Rough figures, taken from calculations and perturbed at random

| compound | case | functional | neutral-state association energy [eV] |
|---|---|---|---|
| monoclinic HfO2 | tantalum in place of one hafnium atom beside aluminum at a hafnium site | approximate HSE06 | 3.61 |